Values estimated by a neural network (not simulated directly):

Compound	Theory	Remark	Result
In0.375Al0.0625Ga0.5625P/ZnSe on GaAs(001)	ML-HSE06 + spin-orbit coupling	this method failed a lab check	VBO (In₀.₃₇₅Al₀.₀₆₂₅Ga₀.₅₆₂₅P relative to ZnSe) 0.42 eV
CdMgSe (Cd content 6.25%)/In₀.₅₆₂₅Ga₀.₄₃₇₅As₀.₁₈₇₅Sb₀.₈₁₂₅, coherently strained to (001)-oriented InAs₀.₉₃₇₅Sb₀.₀₆₂₅	ML-HSE06 + spin-orbit coupling	this method failed a lab check	VBO (Cd₀.₀₆₂₅Mg₀.₉₃₇₅Se relative to In₀.₅₆₂₅Ga₀.₄₃₇₅As₀.₁₈₇₅Sb₀.₈₁₂₅) -2.17 eV
GaAs0.9375P0.0625/GaAs on AlAs0.6875Sb0.3125(001)	ML-HSE06 + spin-orbit coupling	this method failed a lab check	VBO (GaAs₀.₉₃₇₅P₀.₀₆₂₅ relative to GaAs) -0.01 eV
In₀.₆₂₅Al₀.₃₇₅As₀.₅₆₂₅P₀.₄₃₇₅/InAsP (P content 87.5%), coherently strained to (001)-oriented InP	ML-HSE06 + spin-orbit coupling	this method failed a lab check	VBO (In₀.₆₂₅Al₀.₃₇₅As₀.₅₆₂₅P₀.₄₃₇₅ relative to InAs₀.₁₂₅P₀.₈₇₅) 0.02 eV
CdSe/In0.625Ga0.375As on InAs(001)	ML-HSE06 + spin-orbit coupling	this method failed a lab check	VBO (CdSe relative to In₀.₆₂₅Ga₀.₃₇₅As) -0.88 eV
GaPSb (Sb content 18.75%)/AlGaAs (Al content 37.5%), coherently strained to (110)-oriented GaAs₀.₈₇₅Sb₀.₁₂₅	ML-HSE06 + spin-orbit coupling	this method failed a lab check	VBO (GaP₀.₈₁₂₅Sb₀.₁₈₇₅ relative to Al₀.₃₇₅Ga₀.₆₂₅As) 0.22 eV
AlGaSb (Al content 75%)/In₀.₂₅Al₀.₆₂₅Ga₀.₁₂₅Sb, coherently strained to (001)-oriented In₀.₈₇₅Al₀.₁₂₅As	ML-HSE06 + spin-orbit coupling	this method failed a lab check	VBO (Al₀.₇₅Ga₀.₂₅Sb relative to In₀.₂₅Al₀.₆₂₅Ga₀.₁₂₅Sb) -0.14 eV
Si0.6875Ge0.25Sn0.0625/In0.25Al0.125Ga0.625P on Si0.21875Zn0.78125(001)	ML-HSE06 + spin-orbit coupling	this method failed a lab check	VBO (Si₀.₆₈₇₅Ge₀.₂₅Sn₀.₀₆₂₅ relative to In₀.₂₅Al₀.₁₂₅Ga₀.₆₂₅P) 0.55 eV